Estimates, from a fitted model

For each compound: ML-estimated Debye temperature [K]; ML-estimated fusion temperature [K]; ML-estimated atomic volume [Å³/atom]; ML-estimated Young's modulus [GPa]; ML-estimated hardness [GPa]
Er1.94Tb0.06SnAu2, 214, 1700, 22.4, 110, 3.98
YRh3Sb7, 275, 1400, 22.5, 140, 5.9
LaAl0.24Ni4.76, 371, 1600, 14.45, 160, 5.4
BaS0.9Se0.1, 238, 2200, 32.7, 65, 1.93
NiC10, 905, 1800, 8.76, 290, 30.1
Ce3FeGe2, 213, 1400, 24.6, 74, 4.43
NaAl9Fe2, 483, 1200, 16.08, 130, 5.1
TiH8Se2O12 (Fddd), 347, 510, 10.56, 40, 1.80
AgAsPtS2, 227, 1100, 18.92, 73, 1.74
tetragonal Gd5Si3O (I4/mcm, no. 140), 293, 1900, 22.4, 110, 5.2
CeRh2B2, 311, 1900, 14.48, 150, 9.3
MoTi4, 295, 1700, 16.91, 100, 3.70
CrC2, 746, 1900, 8.32, 280, 18.7
ZrNb4CuC4, 530, 2500, 12.53, 300, 10.3
Cu0.075Ag0.225TaS2, 250, 1700, 18.78, 100, 4.63
Li2I0.2Cl0.8Sn, 235, 760, 21.8, 33, 1.35
Ag4Ru5O12, 293, 1300, 12.02, 100, 6.0
Bi8Mn7S19, 211, 1200, 22.6, 56, 1.51
TaNiSe3, 204, 1300, 20.1, 62, 3.17
rhombohedral Cr2W5 (R-3m, no. 166), 395, 2800, 14.83, 360, 6.6
Bi3S3F2, 189, 930, 21.5, 57, 1.22
Mn2.05Eu0.1Ir5B2, 296, 1800, 12.55, 270, 7.0
InZn3, 218, 570, 17.54, 54, 1.34
tetragonal Hf0.4Zr1.6S (I4/mcm, no. 140), 338, 2200, 19.11, 180, 6.6
tetragonal Re0.9Mo0.1 (P42/mnm, no. 136), 377, 3000, 14.78, 420, 8.5
tetragonal CeOsAs3 (I4mm, no. 107), 271, 1700, 19.73, 150, 5.9
Mn2.66Ni0.3Rh4.7B2, 370, 1600, 12.10, 230, 7.0
Nb0.46Ti0.54Se2, 233, 1500, 21.6, 65, 2.12
Nb0.81Sc0.19, 248, 2100, 19.00, 90, 2.36
hexagonal Os3B2O (P6/mmm, no. 191), 387, 2200, 11.04, 360, 18.2
rhombohedral SrBa3GaO6 (R-3c, no. 167), 311, 1800, 17.07, 110, 5.6
V0.82Nb0.18, 335, 2000, 14.63, 100, 3.38